{"compound": "Sr3Sc4O9", "space_group": "#146", "method": "ML-r2SCAN", "average LTC at 300 K excluding isotope scattering, from r2SCAN Boltzmann transport calculations [W/mK]": 2.17}
{"compound": "YNaTe2", "space_group": "P3m1", "system": "temperature: 300", "method": "ML-r2SCAN", "average LTC at 300 K excluding isotope scattering, from r2SCAN Boltzmann transport calculations [W/mK]": 1.99}
{"compound": "SrAl2Ga2GeO8", "space_group": "#63", "system": "for T = 300 K", "method": "ML-r2SCAN", "k_L (no isotope scattering) [W/mK]": 4.7}
{"compound": "W2Cr3O8", "space_group": "P63mc", "system": "at 300 K", "method": "ML-r2SCAN+U", "k_L (no isotope scattering) [W/mK]": 15.8}
{"compound": "SrMgF4", "space_group": "#8", "system": "for T = 300 K", "method": "ML-r2SCAN", "k_L (no isotope scattering) [W/mK]": 1.83}
{"compound": "LaMgPO", "space_group": "#129", "method": "ML-r2SCAN", "average LTC at 300 K excluding isotope scattering, from r2SCAN Boltzmann transport calculations [W/mK]": 9.6}
{"compound": "KNaSnSi3P6", "space_group": "#2", "method": "ML-r2SCAN", "average LTC at 300 K excluding isotope scattering, from r2SCAN Boltzmann transport calculations [W/mK]": 1.04}
{"compound": "Yb4HfZr2S12", "space_group": "#2", "system": "for T = 300 K", "method": "ML-r2SCAN", "k_L (no isotope scattering) [W/mK]": 3.08}
{"compound": "BaLa2Te4", "space_group": "#62", "method": "ML-r2SCAN+rVV10", "average LTC at 300 K excluding isotope scattering, from r2SCAN Boltzmann transport calculations [W/mK]": 1.12}
{"compound": "MgP2N4", "space_group": "R-3", "system": "at 300 K", "method": "ML-r2SCAN", "k_L (no isotope scattering) [W/mK]": 37}
{"compound": "Ba3Sc2P4", "space_group": "#15", "system": "temperature: 300", "method": "ML-r2SCAN", "average LTC at 300 K excluding isotope scattering, from r2SCAN Boltzmann transport calculations [W/mK]": 1.45}
{"compound": "TiCo8SiO16", "space_group": "F-43m", "system": "at 300 K", "method": "ML-r2SCAN+rVV10", "k_L (no isotope scattering) [W/mK]": 40}
{"compound": "K2BaUSe4", "space_group": "#10", "system": "for T = 300 K", "method": "ML-r2SCAN", "k_L (no isotope scattering) [W/mK]": 2.00}
{"compound": "Sb2N3", "space_group": "P21/c", "system": "at 300 K", "method": "ML-r2SCAN+rVV10", "k_L (no isotope scattering) [W/mK]": 4.5}
{"compound": "NiSnS3", "space_group": "#148", "method": "ML-r2SCAN+rVV10", "average LTC at 300 K excluding isotope scattering, from r2SCAN Boltzmann transport calculations [W/mK]": 7.8}
{"compound": "Mg2CdMnSe4", "space_group": "I-42m", "system": "at 300 K", "method": "ML-r2SCAN+rVV10", "k_L (no isotope scattering) [W/mK]": 8.0}
{"compound": "GeSi2", "space_group": "#138", "system": "for T = 300 K", "method": "ML-r2SCAN", "k_L (no isotope scattering) [W/mK]": 75}
{"compound": "WO(SO4)", "space_group": "#2", "system": "for T = 300 K", "method": "ML-r2SCAN+U", "k_L (no isotope scattering) [W/mK]": 3.8}
{"compound": "Ba2InIrO6", "space_group": "#12", "system": "temperature: 300", "method": "ML-r2SCAN", "average LTC at 300 K excluding isotope scattering, from r2SCAN Boltzmann transport calculations [W/mK]": 3.14}
{"compound": "GdSiTe3", "space_group": "R-3", "system": "at 300 K", "method": "ML-r2SCAN", "k_L (no isotope scattering) [W/mK]": 2.32}
{"compound": "NdY3Ho12S24", "space_group": "Pmc21", "system": "at 300 K", "method": "ML-r2SCAN", "k_L (no isotope scattering) [W/mK]": 1.90}
{"compound": "MnCr2O4", "space_group": "#63", "system": "for T = 300 K", "method": "ML-r2SCAN+U", "k_L (no isotope scattering) [W/mK]": 15.7}
{"compound": "ScVGe6S10O4", "space_group": "#160", "method": "ML-r2SCAN+rVV10", "average LTC at 300 K excluding isotope scattering, from r2SCAN Boltzmann transport calculations [W/mK]": 4.0}
{"compound": "PbSb4O7", "space_group": "#31", "system": "for T = 300 K", "method": "ML-r2SCAN", "k_L (no isotope scattering) [W/mK]": 1.03}